All results below come from a machine-learned surrogate that estimates what the named method would give; none is a calculation or measurement. Some random noise has been added.

Note that the ML-predicted hybrid DFT (HSE06) E_bind for neutral defects (positive means attraction) for Be_Zr-V_O in ordered Hf0.5Zr0.5O2 (Pc, an ordered alloy) is 5.84 eV.
The ML-predicted DFT (r2SCAN) work of separation after relaxation for Ti (0001) on HfC (001) with N at 5.6 atoms per nm² trapped beneath the film (remark: not checked against measurements) is 2.5 J m⁻².
We report the ML-predicted DFT (r2SCAN) energy of segregation (dopant at the optimal interface site minus dopant in the semiconductor) for one Ag atom in an interstitial position at the junction of Nb and Si (001) (remark: an idealized interface) as -2.0 eV.
The ML-predicted hybrid DFT (HSE06) prediction for the binding energy (positive if they attract) (between neutral defects) of As replacing Ga paired with an interstitial Al atom in alpha-GaN is 0.4 eV.
Next is Be on Ge's site next to Br on Ge's site in zinc-blende SiGe (F-43m, an ordered alloy), where ML-predicted hybrid DFT (HSE06) puts the binding energy Eb (positive means attraction) for neutral pair from neutral constituents at 1.74 eV.
The interfacial work of separation that ML-predicted DFT (r2SCAN) assigns to SnO2 (110) covered first with C at a dose of 8.2e14 cm^-2 and then with Al (111) (remark: not checked against measurements) is about 1.3 J m⁻².
For reference, the ML-predicted DFT (r2SCAN) relaxed film-substrate work of separation for a layer of Sn (100) on a substrate of Ga-ended Ti2GaC (0001) with 1 ML of S sandwiched between them (remark: not checked against measurements) is about 0.5 J m⁻².
Entry for the nearest-neighbour pair of Cd substituting for W and an adsorbed F atom in monolayer WSe2: ML-predicted hybrid DFT (HSE06) binding energy (energy released when two neutral defects form a neutral pair) = 2.0 eV.
